Estimated by a model fitted to DFT

GaP (F-43m), Ru migration by the interstitial mechanism, zinc-blende, charge +2 | surrogate r2SCAN | migration barrier: 1.28 eV